At the ML-DFT-r2SCAN level, trigonal MgCa₃Si₂S₈ (space group P3̄m1) shows a hole eff. mass (ab plane) of 1.4 m0.